# Machine-learning estimates

Within ML-DFT-r2SCAN, Li7NbO6 in R3 is found to have a κ_L (avg., isotopically pure, 300 K, r2SCAN-BTE) of 3.7 W/mK.

ordered Sr3Hf0.5Zr0.5F10 in Pna21 (evaluated at temperature T = 300 K) was studied in ML-DFT-r2SCAN, where its lattice thermal conductivity κ_l in the absence of isotopic disorder equals 1.14 W/mK.

Within ML-DFT-r2SCAN, FeTeS in P21/c (evaluated at temperature T = 300 K) is found to have a lattice thermal conductivity κ_l in the absence of isotopic disorder of 14.5 W/mK.

Within ML-DFT-r2SCAN, Sr5Ge3C2N10 in R-3m (evaluated at temperature T = 300 K) is found to have a lattice thermal conductivity κ_l in the absence of isotopic disorder of 1.46 W/mK.

Within ML-r2SCAN+rVV10, GaInS3 in Cm (temperature: 300) is found to have a κ_L (avg., isotopically pure, 300 K, r2SCAN-BTE) of 5.2 W/mK.

Within ML-r2SCAN+rVV10, CuGaS2 in Pca21 is found to have a κ_L (avg., isotopically pure, 300 K, r2SCAN-BTE) of 9.4 W/mK.

Zn2Sn2SbAs3 in C2 was studied in ML-r2SCAN+rVV10, where its κ_L (avg., isotopically pure, 300 K, r2SCAN-BTE) equals 13.5 W/mK.

CdAg2SiTe2Se2 in Fmm2 (evaluated at temperature T = 300 K) was studied in ML-r2SCAN+rVV10, where its lattice thermal conductivity κ_l in the absence of isotopic disorder equals 0.52 W/mK.

Within ML-DFT-r2SCAN, Bi2S3 in R-3c is found to have a κ_L (avg., isotopically pure, 300 K, r2SCAN-BTE) of 1.55 W/mK.

Mo4In3PaO17 in P6mm (evaluated at temperature T = 300 K) was studied in ML-DFT-r2SCAN, where its lattice thermal conductivity κ_l in the absence of isotopic disorder equals 2.16 W/mK.

AgNaGe7Se15 in Pmmm (evaluated at temperature T = 300 K) was studied in ML-r2SCAN+rVV10, where its lattice thermal conductivity κ_l in the absence of isotopic disorder equals 0.62 W/mK.

BeAl2GeN4 in Pmn21 (temperature: 300) was studied in ML-DFT-r2SCAN, where its κ_L (avg., isotopically pure, 300 K, r2SCAN-BTE) equals 82 W/mK.

Within ML-DFT-r2SCAN, Na3TaO4 in P2/c is found to have a κ_L (avg., isotopically pure, 300 K, r2SCAN-BTE) of 2.99 W/mK.

PtSnO3 in R-3 (temperature: 300) was studied in ML-r2SCAN+rVV10, where its κ_L (avg., isotopically pure, 300 K, r2SCAN-BTE) equals 26.7 W/mK.

C18H18S4 in Pm-3m (evaluated at temperature T = 300 K) was studied in ML-r2SCAN+rVV10, where its lattice thermal conductivity κ_l in the absence of isotopic disorder equals 1.83 W/mK.

Within ML-r2SCAN+U, V2TiO4 in Imma (evaluated at temperature T = 300 K) is found to have a lattice thermal conductivity κ_l in the absence of isotopic disorder of 17.4 W/mK.

Within ML-DFT-r2SCAN, TlMgYS4 in Imma (evaluated at temperature T = 300 K) is found to have a lattice thermal conductivity κ_l in the absence of isotopic disorder of 3.4 W/mK.

Y6SO12 in R-3 (evaluated at temperature T = 300 K) was studied in ML-DFT-r2SCAN, where its lattice thermal conductivity κ_l in the absence of isotopic disorder equals 5.2 W/mK.

Ag4B9Se9 in P-1 (at 300 K) was studied in ML-r2SCAN+rVV10, where its lattice thermal conductivity κ_l in the absence of isotopic disorder equals 0.59 W/mK.

Within ML-DFT-r2SCAN, Al4CdAs4Se in P-1 (evaluated at temperature T = 300 K) is found to have a lattice thermal conductivity κ_l in the absence of isotopic disorder of 10.1 W/mK.

Within ML-DFT-r2SCAN, Ti3Pb2Sr2O10 in Fmm2 (evaluated at temperature T = 300 K) is found to have a lattice thermal conductivity κ_l in the absence of isotopic disorder of 2.22 W/mK.

Within ML-DFT-r2SCAN, Na2Li2Be4SbP3 in P-1 (temperature: 300) is found to have a κ_L (avg., isotopically pure, 300 K, r2SCAN-BTE) of 4.2 W/mK.

Within ML-DFT-r2SCAN, MgBeSn2N4 in I-4 (at 300 K) is found to have a lattice thermal conductivity κ_l in the absence of isotopic disorder of 33 W/mK.

CuLaCaSeS2 in Cmcm (evaluated at temperature T = 300 K) was studied in ML-DFT-r2SCAN, where its lattice thermal conductivity κ_l in the absence of isotopic disorder equals 1.86 W/mK.

GaErTe2 in P21/m was studied in ML-r2SCAN+rVV10, where its κ_L (avg., isotopically pure, 300 K, r2SCAN-BTE) equals 1.08 W/mK.

Within ML-DFT-r2SCAN, Mn2Be4O7 in P63mc (temperature: 300) is found to have a κ_L (avg., isotopically pure, 300 K, r2SCAN-BTE) of 19.6 W/mK.

Within ML-r2SCAN+rVV10, GeS2F12 in Pnnm (at 300 K) is found to have a lattice thermal conductivity κ_l in the absence of isotopic disorder of 0.77 W/mK.

GaTlTeO6 in P-31c (temperature: 300) was studied in ML-DFT-r2SCAN, where its κ_L (avg., isotopically pure, 300 K, r2SCAN-BTE) equals 8.2 W/mK.

LaScTe3 in Pnma (temperature: 300) was studied in ML-DFT-r2SCAN, where its κ_L (avg., isotopically pure, 300 K, r2SCAN-BTE) equals 1.27 W/mK.

TiSrO3 in Pnma was studied in ML-DFT-r2SCAN, where its κ_L (avg., isotopically pure, 300 K, r2SCAN-BTE) equals 3.3 W/mK.

Within ML-r2SCAN+rVV10, ThDySr2Na2HS6 in C2/m is found to have a κ_L (avg., isotopically pure, 300 K, r2SCAN-BTE) of 2.38 W/mK.

PbCs4O4 in P2 (evaluated at temperature T = 300 K) was studied in ML-DFT-r2SCAN, where its lattice thermal conductivity κ_l in the absence of isotopic disorder equals 0.55 W/mK.